# Properties predicted by machine learning for real and hypothetical materials (not simulated directly)

| Formula | Symmetry | Case | Method | Remark | Result |
|---|---|---|---|---|---|
| Ca<sub>2</sub>La<sub>3</sub>Pd<sub>16</sub>Au<sub>17</sub> | I4mm, #107 | Pd/La site exchange, charge: 0 | ML-DFT (r2SCAN) | - | swap energy ΔE<sub>swap</sub> for two nearby atoms 2.18 eV |
| Pd<sub>3</sub>Te<sub>2</sub> (110) [Cmcm]/La<sub>2</sub>O<sub>3</sub> (0001) [P-3m1], fit 3 | - | - | ML-r²SCAN+rVV10 with HSE06 band edges | this method failed a lab check | electron Schottky barrier 2.96 eV |
| Ca<sub>8</sub>Mg<sub>3</sub>Cu<sub>21</sub>Pd<sub>4</sub> | Cmcm, #63 | - | ML-DFT (r2SCAN) | - | modulus of rigidity 33.6 GPa |
| Ra<sub>3</sub>Lu<sub>4</sub>O<sub>9</sub> | R32, #155 | (01-12) slab | ML-RPBE | - | energy of oxygen adsorption with the revised Perdew–Burke–Ernzerhof (RPBE) functional 1.73 eV |
| interface of Zn<sub>0.6875</sub>Cd<sub>0.3125</sub>S<sub>0.125</sub>Se<sub>0.875</sub> with InAlAs (In fraction 0.125) on InP(001) | - | - | ML-HSE06 + spin-orbit coupling | this method failed a lab check | valence band offset E<sub>v</sub>(Zn<sub>0.6875</sub>Cd<sub>0.3125</sub>S<sub>0.125</sub>Se<sub>0.875</sub>) − E<sub>v</sub>(In<sub>0.125</sub>Al<sub>0.875</sub>As) -0.55 eV |
| SmSI (0001) [R-3m]/BaMoO<sub>4</sub> (101) [I4<sub>1</sub>/a] heterointerface | - | - | ML-r²SCAN+rVV10 with HSE06 band edges | 4f levels left out | valence band offset E<sub>v</sub>(SmSI) − E<sub>v</sub>(BaMoO<sub>4</sub>) 0.18 eV |
| YMg<sub>7</sub>Zr<sub>2</sub> | P-6m2, #187 | - | ML-DFT (r2SCAN) | without LO-TO splitting | highest-frequency Γ mode without LO–TO splitting 281 cm^-1 |
| monolayer phosphorene on Ga(010) | - | - | ML-r²SCAN+rVV10 | - | work of separation without relaxation 1.14 J/m2 |
| CuHfO<sub>3</sub> | P-1, #2 | - | ML-DFT (r2SCAN) | without LO-TO splitting | highest-frequency Γ mode without LO–TO splitting 711 cm^-1 |
| Fe<sub>3</sub>Ge/AlGaN<sub>2</sub> (0001) Schottky contact | - | - | ML-r²SCAN with HSE06 band edges | this method failed a lab check | electron Schottky barrier 1.86 eV |
| Na<sub>23</sub>Zr<sub>12</sub>C<sub>23</sub> | R3, #146 | neutral C vacancy, C-rich | ML-DFT (r2SCAN) | - | E<sub>f</sub> 0.46 eV |
| Zn<sub>5</sub>GaAl<sub>2</sub> | Pbam, #55 | - | ML-DFT (r2SCAN) | - | bulk modulus B<sub>0</sub> 83 GPa |
| AgFeS<sub>2</sub> | P6<sub>3</sub>/mmc, #194 | (10-10) slab, from the bulk band edges | ML-r²SCAN+U | - | VBM depth below vacuum 5.95 eV |
| interface of Y<sub>0.5</sub>Bi<sub>0.5</sub>Sc<sub>0.75</sub>Lu<sub>0.25</sub>O<sub>3</sub> with NaSbO<sub>3</sub> on K<sub>0.5</sub>Ag<sub>0.5</sub>TaO<sub>3</sub>(001) | - | - | an ML model of a dielectric-dependent hybrid + spin-orbit coupling | this method failed a lab check | conduction band offset E<sub>c</sub>(NaSbO<sub>3</sub>) − E<sub>c</sub>(Y<sub>0.5</sub>Bi<sub>0.5</sub>Sc<sub>0.75</sub>Lu<sub>0.25</sub>O<sub>3</sub>) -2.81 eV |
| FrReCl<sub>8</sub>F<sub>3</sub> | P1, #1 | - | ML-r²SCAN+rVV10 | - | modulus of rigidity 4.60 GPa |
| YbTiSbO<sub>6</sub> | P312, #149 | O vacancy | ML-DD-RSH-CAM | further charges may be stable | (0/+1) charge transition level above the VBM 3.99 eV |
| Ag2AlBS4 | I-4 | - | ML-DFT (r2SCAN) | - | direction-averaged coefficient of linear thermal expansion (CLTE) at 300 K 7.6 ×10⁻⁶ K⁻¹ |
| SrLa<sub>2</sub>ZrO<sub>6</sub> | P2<sub>1</sub>/c, #14 | - | ML-DFT (r2SCAN) | - | electron band mass 2.04 m_e |
| V<sub>6</sub>C<sub>3</sub>O | R3, #146 | C/O site exchange, charge: 0 | ML-DFT (r2SCAN) | - | swap energy ΔE<sub>swap</sub> for two nearby atoms -0.18 eV |
| amorphous Sn97Sb3 oxide | - | - | ML-r²SCAN+rVV10 | a learned potential made the glass | Young's modulus E 127 GPa |
| Sr2Pd3Bi4 | Fmmm | Bi and Pd on each other's sites, charge: 0 | ML-DFT (r2SCAN) | - | swap energy ΔE<sub>swap</sub> for two nearby atoms 1.30 eV |
| NaMnF<sub>2</sub> | Cmcm, #63 | - | ML-hybrid DFT (HSE06) | - | predicted E<sub>gap</sub> 2.71 eV |
| Cs<sub>3</sub>CrPd<sub>3</sub>O<sub>4</sub>F<sub>7</sub> | P-43m, #215 | - | ML-hybrid DFT (HSE06) | - | electronic part of the relative permittivity (ε<sub>el</sub>) 3.35 |
| ZrZnInFeTe<sub>3</sub> | Pmna, #53 | - | ML-r²SCAN+rVV10 | - | predicted E<sub>gap</sub> 0.00 eV |